# Learned estimates of DFT results for known or invented materials (not first-principles results)

Calculations on TbP₃ (space group C2/m, No. 12) with ML-DFT-r2SCAN yield a highest infrared intensity among the vibrational modes of 184 km/mol.
With ML-DFT-r2SCAN, we obtain for In₄Hf₃O₁₂ (space group P1, No. 1) a maximum polar LO phonon wavenumber of 729 1/cm.
With ML-DFT-r2SCAN, we obtain for RhGaFe₁₄ (space group Cmmm, No. 65) an electronic density of states at the Fermi level N(EF) of 0.562 per eV per atom.
Calculations on HoRh₃Si (space group Pm3̄m, No. 221) with ML-DFT-r2SCAN yield a lattice vibrational free energy at 298 K of -20 meV/atom.